A machine-learned model estimated all of the following values to approximate the stated functional; they are not calculations or measurements. Some random noise has been added.

We consider interstitial Hf held at the vacancy-dopant cluster Ga2V in diamond cubic elemental silicon (remark: all defects neutral), for which the ML-estimated HSE06 stepwise interstitial binding energy is 2.5 eV.
In this work, the relaxed work of separation for the Au(001)/Al-terminated Nb2AlC(0001) stack with 7.0e14 atoms/cm² of Ti between the layers (remark: not checked against measurements) at the ML-estimated r²SCAN level is 2.29 J m⁻².
Using ML-estimated r2SCAN+rVV10, we find that the work of adhesion (energy per area to part the interface into relaxed surfaces, leaving the impurity where the energy is lower) for MoN(10-10) coated with Ru(0001), with O at a coverage of 0.40 ML at the boundary (remark: this method has passed no lab check, and failed one on pairs that react) is 1.06 J m⁻².
The ML-estimated HSE06 prediction for the capture energy (drop in energy on adding one neutral interstitial to the neutral cluster) of the BeV complex in diamond-cubic Ge (Fd$\bar{3}$m) with an extra Ta atom between lattice sites attached is 3.3 eV.
For one F atom in an interstitial position at the interface between Na (bcc) and Si(100) (remark: an idealized interface), ML-estimated r²SCAN gives the interface segregation energy (referenced to the dopant inside the semiconductor, negative if the best interface site attracts it) as about -3.2 eV.
In the case of the (H_{Si}–O_{Si}) defect complex in zincblende Si0.5Ge0.5 (an ordered alloy), the binding energy (energy released on pairing) for neutral defects from ML-estimated HSE06 is 1.8 eV.
With the ML-estimated r²SCAN functional, the dopant segregation energy (best interface site relative to the semiconductor interior, negative if the interface is preferred) for a substitutional Se atom in the interfacial region of Ir/Si(110) (remark: an idealized interface) works out to -2.4 eV.
Using ML-estimated r2SCAN+rVV10, we find that the relaxed film-substrate work of separation for Mo(110) on W2C(111) with Cr impurities at 4.1e14 cm⁻² trapped beneath the film (remark: this method has passed no lab check, and failed one on pairs that react) is about 5.2 J m⁻².
Note that the ML-estimated HSE06 binding energy (positive if they attract) (between neutral defects) for Br on O's site next to interstitial Fe in α-Al2O3 (R-3c) is -1.27 eV.
ML-estimated r2SCAN+rVV10 puts the film-substrate work of separation (including relaxation, with the impurity remaining on the surface where it is more stable) for Tl(0001) in contact with PtCoO2(11-20) across an interface containing 3.5e14 atoms/cm² of S (remark: this method has passed no lab check, and failed one on pairs that react) at 1.1 J m⁻².
With ML-estimated HSE06, the incremental binding energy (separate cluster and interstitial minus the combined complex, all neutral) for the defect in diamond-cubic Ge (Fd$\bar{3}$m) made by adding an interstitial Co atom to a vacant site bordered by two N in substitutional positions is about 2.00 eV.
The ML-estimated HSE06 data give the binding energy (positive if they attract) (between neutral defects) for As on Si's site next to Se on Si's site in zinc-blende SiGe (F-43m, an ordered alloy) as 0.8 eV.
What does ML-estimated HSE06 give for the pair binding energy (neutral defects, positive means attraction) of Al on Sn's site next to interstitial Cl in rutile SnO2 (P42/mnm)? 1.7 eV.
